Estimates, from a fitted model

Columns: ML-estimated band gap [eV]; ML-estimated enthalpy of formation [eV/atom]; ML-estimated Young's modulus E [gigapascals]; ML-estimated static dielectric constant
Ag3SeBr0.8I0.2: 0.92 -0.24 29.6 16.2
CaCuFS: 3.23 -2.29 99 12.9
ZnS0.3O0.7: 2.85 -1.55 105 8.7
Br2CsTl: 3.73 -1.46 17.2 14.4
Cs0.97Sr0.03Na2Sb: 0.78 -0.53 21.0 17.5
Ga2ZnTe0.86S3.14: 2.96 -0.87 71 9.3
Sb0.15Bi0.85CoO3: 1.86 -1.32 114 26.6
Al2CuPTe2: 1.87 -0.55 80 9.9
Tb0.8Ho0.2In3S6: 1.26 -1.14 74 21.6
Se5SrZn4: 2.54 -1.12 65 10.9
VMo6Sb3O25: 2.09 -1.87 62 15.2
Al3Cs2Ho3S10: 3.39 -1.89 44.4 9.9
HgPRb: 0.57 -0.39 44.5 13.0
Ce4Sn3S12: 1.40 -1.55 74 19.8
Cd0.86Ni0.14S: 2.07 -0.69 53 10.6
F-43m In0.95Ga0.05Sb: 0.22 -0.14 55 17.0